Estimated by a model fitted to DFT

At the ML-estimated r2SCAN+rVV10 level, an orthorhombic CrB$_4$ (101)/tetragonal CaHCl (001) stack (remark: this method failed a lab check: work of separation) shows a work of separation W$_{sep}$ of 0.61 J/m^2.
At the ML-estimated r2SCAN+rVV10 level, a trigonal Ni$_2$In$_3$ (10$\bar{1}$0)/hexagonal Zr (10$\bar{1}$0) stack shows a work of separation W$_{sep}$ of 3.34 J/m^2.
According to ML-estimated r2SCAN+rVV10, a hexagonal LaZn$_5$ (10$\bar{1}$0)/orthorhombic Ba$_2$ZnSb$_2$ (110) stack (remark: this method failed a lab check: work of separation) has a work of separation W$_{sep}$ of 0.99 J/m^2.
At the ML-estimated r2SCAN+rVV10 level, a hexagonal Zr$_3$Al$_3$C$_5$ (0001)/hexagonal MoP (0001) stack shows a work of separation W$_{sep}$ of 5.26 J/m^2.